These calculated values have been blurred a little, so none is exact

## germanium (Ge), migration of the vanadium interstitial, q=+1, unpaired electrons: 4
approximate r²SCAN results
E_m (3D): 0.78 eV

## Si3N4 (P63/m), H migration by the interstitial mechanism, β-phase, charge -1
approximate HSE06 results
ΔE_m ([0 0 1] direction): 0.77 eV

## orthorhombic disilicon dinitride oxide (Si₂N₂O) (Cmc2₁, no. 36), migration of the manganese interstitial, orthorhombic, q=0, unpaired electrons: 3
approximate r²SCAN results
remark: In HSE06 the form with 5 unpaired electrons is 0.12 eV lower, and its own barrier is 0.47 eV
ΔE_m ([0 0 1] direction): 0.36 eV

## rhodium (Rh), vacancy-assisted diffusion of substitutional manganese on rhodium sites
approximate r²SCAN results
E_m (3D): 1.29 eV

## hexagonal beryllium oxide (BeO) (P6₃mc, no. 186), vacancy-assisted diffusion of substitutional zinc on beryllium sites, wurtzite, q=-2
approximate r²SCAN results
E_mig within the (0 0 1) plane: 1.73 eV

## monoclinic alumina (Al₂O₃) (C2/m, no. 12), migration of the nickel interstitial, θ-phase, q=+2, unpaired electrons: 2
approximate r²SCAN results
ΔE_m ([0 1 0] direction): 0.6 eV

## zinc telluride (ZnTe), migration of the sulfur interstitial, q=-2
approximate HSE06 results
E_m (3D): 1.21 eV

## monoclinic gallium oxide (Ga₂O₃) (C2/m, no. 12), migration of the cobalt interstitial, β-phase, q=+3
approximate r²SCAN results
remark: r2SCAN's barrier changed by -0.31 eV from the smaller supercell to the larger, so it may not be converged in the cell's size; At the highest saddle the closed shell isn't the lowest electronic state; If the spin changes on the way, to 4 unpaired electrons, the barrier in r2SCAN in the smaller cell could be as low as 1.05 eV; In r2SCAN, in the smaller cell, this record's own spin lies at only 0.96 eV at the highest saddle of the path with 4 unpaired electrons; If the spin changes on the way, to 2 unpaired electrons, the barrier in r2SCAN could be as low as 0.83 eV; If the spin changes on the way, to 2 unpaired electrons, the barrier in HSE06 could be as low as 0.78 eV; In r2SCAN, in the smaller cell, this record's own spin lies at only 0.80 eV at the highest saddle of the path with 2 unpaired electrons
ΔE_m ([0 1 0] direction): 1.95 eV